Estimates for ideal, clean interfaces

ML-estimated r2SCAN+rVV10 predicts that tin(101) on a TmIn3(110) substrate has a work of separation of 1.5 J/m². ML-estimated r2SCAN+rVV10 gives AlB2-type yttrium disilicide (10-10) on an OsAl2(101) substrate (remark: this method failed a lab check: work of separation) a work of separation of 3.01 J/m². ML-estimated r2SCAN+rVV10 gives pentatitanium trisilicide (10-10) on a rhenium(0001) substrate a work of separation of 5.21 J/m². ML-estimated r2SCAN+rVV10 gives a film of rhodium(111) on tungsten disilicide (101) (remark: this method has passed no lab check, and failed one on pairs that react) a work of separation of 4.7 J/m². ML-estimated r2SCAN+rVV10 predicts that tungsten disulfide (0001) on a barium tritelluride (101) substrate has a work of separation of 0.26 J/m². ML-estimated r2SCAN+rVV10 predicts that tungsten ditelluride (001) on a PdHg(101) substrate has a work of separation of 0.76 J/m². ML-estimated r2SCAN+rVV10 predicts that Cmcm BaZnOS(110) on P-3m1 Pr2O2Se(0001) has a work of separation of 1.12 J/m². ML-estimated r2SCAN+rVV10 gives dinickel boride (101) on a titanium dioxide (110) [P4_2/mnm] substrate (remark: this method failed a lab check: work of separation) a work of separation of 1.4 J/m². ML-estimated r2SCAN+rVV10 gives TmTl(111) on a ThRh3(111) substrate a work of separation of 2.98 J/m². ML-estimated r2SCAN+rVV10 gives Ba3As2O8(0001) on a zinc gallate (111) substrate a work of separation of 1.89 J/m². ML-estimated r2SCAN+rVV10 predicts that iron(111) on a niobium-germanium(111) substrate has a work of separation of 4.96 J/m². ML-estimated r2SCAN+rVV10 predicts that hexagonal copper aluminum oxide (11-20) on a trigonal germanium dioxide (10-10) substrate has a work of separation of 2.21 J/m². ML-estimated r2SCAN+rVV10 predicts that Pm-3m TiRu(100) on Cmmm BiTi8O7(010) has a work of separation of 3.59 J/m². ML-estimated r2SCAN+rVV10 predicts that P21/c MoO2(10-1) on I4/mcm Hf2Ge(112) has a work of separation of 3.23 J/m². ML-estimated r2SCAN+rVV10 gives Fddd TiSi2(111) on P4/mmm FePd(001) a work of separation of 4.35 J/m². ML-estimated r2SCAN+rVV10 predicts that I41/amd Sn(110) on I4/mcm TiSb2(101) has a work of separation of 1.28 J/m².